Machine-learning estimates, not calculations

When P-421c Pd4Se(110) deposited on Pm-3m PdCu3(111) is calculated with estimated r2SCAN+rVV10, the work of separation is 3.16 J/m2.
When Pm-3m LuPd(100) deposited on I4/mmm Ba3In2O6(001) is calculated with estimated r2SCAN+rVV10 (remark: this method failed a lab check: work of separation), the work of separation is 1.77 J/m2.
We ran estimated r2SCAN+rVV10 on Fm-3m Co2MnGe(110) deposited on P63/m Si3N4(10-10) (remark: this method failed a lab check: work of separation) and found that its work of separation is 2.55 J/m2.
When I41/amd Sn(100) deposited on I-42d MgSiAs2(110) is calculated with estimated r2SCAN+rVV10 (remark: this method failed a lab check: work of separation), the work of separation is 0.76 J/m2.
When Pnma PtSi(101) deposited on P6/mmm ThNi2(0001) is calculated with estimated r2SCAN+rVV10, the work of separation is 3.7 J/m2.
When P42/mnm CrO2(101) deposited on Cmcm Pd3Te2(021) is calculated with estimated r2SCAN+rVV10, the work of separation is 1.16 J/m2.
We ran estimated r2SCAN+rVV10 on Fm-3m TiN(100) deposited on Pm-3n Mo3Ga(100) and found that its work of separation is 2.72 J/m2.
When I4/m Zr5Te4(110) deposited on R-3m Sb(0001) is calculated with estimated r2SCAN+rVV10, the work of separation is 0.55 J/m2.
When Pm-3m FeNi3(100) on Pm-3m ZrIr3(100) is calculated with estimated r2SCAN+rVV10, the work of separation is 5.08 J/m2.
When Fm-3m TiC(100) deposited on Fd-3m TiW(111) [bcc (111)] is calculated with estimated r2SCAN+rVV10, the work of separation is 3.38 J/m2.
When Imm2 Cu2SnTe3(010) deposited on R-3m HgIn(10-14) is calculated with estimated r2SCAN+rVV10, the work of separation is 0.73 J/m2.
When P4/mmm NbRu(101) deposited on I4/mmm SrGa4(112) is calculated with estimated r2SCAN+rVV10, the work of separation is 2.67 J/m2.
We ran estimated r2SCAN+rVV10 on P6322 Ni3N(10-11) deposited on P6/mmm YCu5(11-21) and found that its work of separation is 3.65 J/m2.
When P63/mmc Mg(10-11) deposited on Pnma Li3PO4(100) is calculated with estimated r2SCAN+rVV10 (remark: this method failed a lab check: work of separation), the work of separation is 0.43 J/m2.
When Pnma MgB4(101) deposited on Pm-3m CsBr(110) is calculated with estimated r2SCAN+rVV10, the work of separation is 0.59 J/m2.
We ran estimated r2SCAN+rVV10 on a Ce(111)/FeB-type HfSi(111) stack (remark: this method has passed no lab check, and failed one on pairs that react) and found that its work of separation is 2.75 J/m2.
We ran estimated r2SCAN+rVV10 on P63/mmc NiSb(10-10) deposited on I41md NbAs(001) and found that its work of separation is 2.64 J/m2.
When Pm-3m Ti3InN(100) deposited on P63/mmc Zn(0001) is calculated with estimated r2SCAN+rVV10, the work of separation is 2.28 J/m2.
When C2/c BiVO4(010) on I41/a CaZnF4(001) is calculated with estimated r2SCAN+rVV10, the work of separation is 1.27 J/m2.
We ran estimated r2SCAN+rVV10 on Cmc21 Bi2GeO5(100) deposited on P-3m1 Cs2PtC2(10-10) and found that its work of separation is 0.39 J/m2.
We ran estimated r2SCAN+rVV10 on a Co(0001)/TiO2-ended cubic perovskite-type BaTiO3(001) stack (remark: this method failed a lab check: a work of adhesion's change between two substrates) and found that its work of separation is 1.76 J/m2.
When P6/mmm ScB2(10-11) on Fm-3m InTe(100) is calculated with estimated r2SCAN+rVV10, the work of separation is 1.44 J/m2.
When Im-3m W(110) on P63/mmc BN(0001) is calculated with estimated r2SCAN+rVV10 (remark: this method failed a lab check: work of separation), the work of separation is 0.96 J/m2.
We ran estimated r2SCAN+rVV10 on Fd-3m ZrMo2(100) deposited on Fm-3m PaAs(100) and found that its work of separation is 3.06 J/m2.
We ran estimated r2SCAN+rVV10 on P63/mmc MnTe(0001) deposited on R-3m RbHoS2(0001) and found that its work of separation is 0.32 J/m2.
We ran estimated r2SCAN+rVV10 on P4/mbm Hf3Si2(110) deposited on P6/mmm BaAg5(11-21) and found that its work of separation is 2.49 J/m2.
We ran estimated r2SCAN+rVV10 on P21/c Ba2TiO4(10-1) deposited on Pnma LaGaO3(100) and found that its work of separation is 1.57 J/m2.
We ran estimated r2SCAN+rVV10 on P42/mnm IrO2(100) deposited on I-42d AgAlS2(110) (remark: this method failed a lab check: work of separation) and found that its work of separation is 1.45 J/m2.
When Pm-3m TmMg(100) on I4/mmm BaO2(110) is calculated with estimated r2SCAN+rVV10 (remark: this method failed a lab check: work of separation), the work of separation is 4.39 J/m2.
When Pnma SnSe(100) on P63/mmc Sc2O2S(0001) is calculated with estimated r2SCAN+rVV10, the work of separation is 0.39 J/m2.
When Fm-3m Cs2TeCl6(110) deposited on P-1 Mg2V2O7(010) is calculated with estimated r2SCAN+rVV10, the work of separation is 0.26 J/m2.
We ran estimated r2SCAN+rVV10 on Pnma TiB(101) deposited on P-3m1 Ti2O(0001) and found that its work of separation is 5.34 J/m2.